compound & theory & remark & electron barrier [eV] \\
\hline
CoSn$_2$/Ge (110) & ML-r²SCAN with HSE06 band edges & this method failed a lab check & 0.64 \\
Sc$_3$RuC$_4$/ZnTe (001) & ML-r²SCAN with HSE06 band edges & this method failed a lab check & 0.78 \\
Pt$_2$Ga$_3$/BAs (001) & ML-r²SCAN with HSE06 band edges & this method failed a lab check & 1.40 \\
CoSn$_2$/Si (110) & ML-r²SCAN with HSE06 band edges & this method failed a lab check & 0.59 \\
Fe$_3$Si/β-Ga$_2$O$_3$ (001) & ML-r²SCAN with HSE06 band edges & this method failed a lab check & 0.52 \\
Ru$_2$B$_3$/6H-SiC (0001) & ML-r²SCAN with HSE06 band edges & this method failed a lab check & 1.10 \\
TaB$_2$/Si (111) & ML-r²SCAN with HSE06 band edges & this method failed a lab check & 0.52 \\
VB$_2$/ZnS (110) & ML-r²SCAN with HSE06 band edges & this method failed a lab check & 1.36 \\